SrTh2N3F (R-3m) by ML-r2SCAN+rVV10, averaged at 300 K => mean hole effective mass m$_{h}$* 1.63 m0
Ge3S4O (P2/c) by ML-HSE06 with spin-orbit coupling where it matters, averaged at 300 K, over all directions => HSE06 mean hole effective mass m$_{h}$* 1.22 m0
Fr$_{3}$FeF$_{6}$ (No. 225) by ML-r2SCAN+U => effective mass (holes) 11.0 m0
C$_{5}$H$_{8}$NO$_{4}$Cs (No. 4) by ML-r2SCAN+rVV10 => effective mass (holes) 8.8 m0
KTlSbF5 (Cmcm) by ML-r²SCAN => effective mass (holes) 4.4 m0
Ba$_{5}$MnFe$_{4}$O$_{10}$ (No. 69) by ML-r2SCAN+U => effective mass (holes) 2.35 m0
K$_{6}$Zn$_{2}$HgRh$_{2}$Br$_{16}$ (No. 2) by ML-r2SCAN+rVV10 => effective mass (holes) 6.3 m0
Tl3SbBr6 (P42/m) by ML-r2SCAN+rVV10 => effective mass (holes) 0.98 m0
La$_{2}$ZrTe$_{5}$ (No. 62) by ML-r²SCAN => effective mass (holes) 0.43 m0
(H$_{3}$O)AlMo$_{2}$O$_{8}$·2H$_{2}$O (No. 1) by ML-r2SCAN+U+rVV10 => effective mass (holes) 9.6 m0
Zn$_{2}$MoSiN$_{4}$ (No. 160) by ML-r²SCAN => effective mass (holes) 0.76 m0
BaSrSn3O8 (P63mc) by ML-r²SCAN => effective mass (holes) 5.2 m0
CaY$_{2}$VO$_{6}$ (No. 1) by ML-r2SCAN+U => effective mass (holes) 13.9 m0
Zn$_{2}$AgF$_{9}$ (No. 115) by ML-r²SCAN => effective mass (holes) 1.83 m0
SrCrTeO$_{6}$ (No. 163) by ML-r²SCAN => effective mass (holes) 8.2 m0
Li$_{2}$GeP$_{2}$ (No. 122) by ML-r2SCAN, without spin-orbit coupling, averaged at 300 K, over all directions => mean hole effective mass m$_{h}$* 0.47 m0